These notes report only estimates from a machine-learned model of what the named methods would give, not calculations or measurements. Some random noise has been added.

Result for the Cd(0001)/baddeleyite-type ZrO₂(111) interface after the addition of Al at an areal density of 6.1 nm^-2 (remark: not checked against measurements), ML-DFT-r2SCAN level, work of separation after relaxation: 0.97 J/m2.
As for the Ta_i-Te_As complex in zinc-blende AsB, the binding energy of the complex (positive if bound) for neutral defects with ML-DFT-HSE06 comes out at 0.5 eV.
Going by ML-DFT-HSE06, the binding energy (positive = bound) for neutral pair from neutral constituents for the C_{i}–Al_{i} pair in zinc-blende ZnSe should be 3.8 eV.
The ML-DFT-r2SCAN data give the interface segregation energy (lowest-energy interface site minus semiconductor bulk site) for the NiSi/Ge(001) heterointerface hosting B substituting for Ge (remark: an idealized interface) as about -0.6 eV.
In ML-DFT-HSE06, the binding energy (positive if they attract) (between neutral defects) associated with a monovacancy complexed with a Mo interstitial defect in diamond-cubic germanium (Fd-3m) is 2.77 eV.
As for Al₃Sc(111) on B-terminated HfB₂(0001) with 0.81 ML of Cl between them (remark: not checked against measurements), the work of separation (relaxed, with the impurity staying on whichever surface gives the lower energy) with ML-DFT-r2SCAN comes out at 0.31 J/m2.
Based on ML-DFT-HSE06, the binding energy of the complex (neutral defects, > 0 is attractive) for a vacancy of Be next to interstitial Cr in wurtzite BeO (P63mc) is estimated at about 12.5 eV.
In the ML-DFT-HSE06 description of P on N's site next to interstitial S in BN (F-43m), the binding energy (positive if they attract) (between neutral defects) is 1.8 eV.
The ML-DFT-r2SCAN number for the segregation energy (minimum dopant energy over interface sites minus its energy within the semiconductor) of the Cu₃Se₂/Si(110) heterointerface hosting an interstitial Mn atom (remark: an idealized interface) is about -1.0 eV.
Method: ML-DFT-HSE06; property: total association energy (energy released when the vacancy and all dopants come together, all species neutral); structure: the Be4V complex in diamond-cubic Ge; value: 2.6 eV.
The ML-DFT-r2SCAN result for the segregation energy per atom (most stable interface position minus a position inside the semiconductor) of a single Zr interstitial in the interfacial region of Sc₃Si₅/Si(001) (remark: an idealized interface) is about -1.19 eV.
The ML-DFT-r2SCAN data give the interfacial dopant segregation energy for B on the Si sublattice sitting between the Nb₄N₅ film and the Si(001) surface (remark: an idealized interface) as -0.6 eV.
In the ML-DFT-HSE06 description of one Zn atom in an interstitial position trapped by a vacancy whose nearest neighbours include four Ge in silicon-I (remark: all defects neutral), the interstitial trapping energy is 4.9 eV.
